Machine-learning estimates, not calculations

Task: estimate the surrogate r2SCAN+rVV10 result for cubic SrF<sub>2</sub> (110) with a tetragonal NbAs (001) overlayer (remark: this method failed a lab check: work of separation).
Answer: work of separation 0.83 J/m²

Q: What does surrogate r2SCAN+rVV10 give for the rutile-structured GeO<sub>2</sub> (110)–Fe (110) interface (remark: this method failed a lab check: a work of adhesion's change between two substrates)?
A: The work of separation is 1.88 J/m².

Task: estimate the surrogate r2SCAN+rVV10 result for tetragonal ZnGeP<sub>2</sub> (110) with a rhombohedral Bi (0001) overlayer (remark: this method failed a lab check: work of separation).
Answer: work of separation 0.5 J/m²

Q: What does surrogate r2SCAN+rVV10 give for cubic MgAl<sub>2</sub>O<sub>4</sub> (110) with a hexagonal PdTe (10-10) overlayer (remark: this method failed a lab check: work of separation)?
A: The work of separation is 0.65 J/m².

Task: estimate the surrogate r2SCAN+rVV10 result for tetragonal Ta<sub>3</sub>B<sub>2</sub> (110) with an orthorhombic SrRuO<sub>3</sub> (100) overlayer.
Answer: work of separation 3.47 J/m²

Q: What does surrogate r2SCAN+rVV10 give for orthorhombic LaGaO<sub>3</sub> (110) with a hexagonal perovskite Ba<sub>5</sub>Ta<sub>4</sub>O<sub>15</sub> (0001) overlayer?
A: The work of separation is 1.11 J/m².

Task: estimate the surrogate r2SCAN+rVV10 result for β-W (110) with a monoclinic TaAs<sub>2</sub> (20-1) overlayer.
Answer: work of separation 3.58 J/m²

Task: estimate the surrogate r2SCAN+rVV10 result for tetragonal Ta<sub>2</sub>B (001) with an orthorhombic Cu<sub>2</sub>SnTe<sub>3</sub> (010) overlayer.
Answer: work of separation 2.53 J/m²

Task: estimate the surrogate r2SCAN+rVV10 result for Pm-3m PdCu3(100) on P-3m1 SrMg2N2(10-11) (remark: this method failed a lab check: work of separation).
Answer: work of separation 1.48 J/m²

Q: What does surrogate r2SCAN+rVV10 give for the SnO<sub>2</sub> (101)–CuZn (110) interface (remark: this method failed a lab check: a work of adhesion's change between two substrates)?
A: The work of separation is 1.78 J/m².

Q: What does surrogate r2SCAN+rVV10 give for tetragonal WSi<sub>2</sub> (110) with a cubic ZrRh<sub>3</sub> (100) overlayer?
A: The work of separation is 5.01 J/m².

Q: What does surrogate r2SCAN+rVV10 give for orthorhombic SrZnO<sub>2</sub> (100) with a rhombohedral Al<sub>6</sub>Ge<sub>5</sub> (10-11) overlayer?
A: The work of separation is 1.19 J/m².

Task: estimate the surrogate r2SCAN+rVV10 result for Fm-3m Ni(100) on I41md TaAs(101).
Answer: work of separation 3.78 J/m²

Q: What does surrogate r2SCAN+rVV10 give for the LaPO<sub>4</sub> (010)–V (110) interface (remark: this method failed a lab check: a work of adhesion's change between two substrates)?
A: The work of separation is 0.97 J/m².

Task: estimate the surrogate r2SCAN+rVV10 result for perovskite CaSnO<sub>3</sub> (010) with a tetragonal Cu<sub>2</sub>ZnSnSe<sub>4</sub> (100) overlayer.
Answer: work of separation 0.49 J/m²

Q: What does surrogate r2SCAN+rVV10 give for orthorhombic Zn<sub>2</sub>SnO<sub>4</sub> (010) [spinel (110)] with a tetragonal SrO<sub>2</sub> (001) overlayer?
A: The work of separation is 0.89 J/m².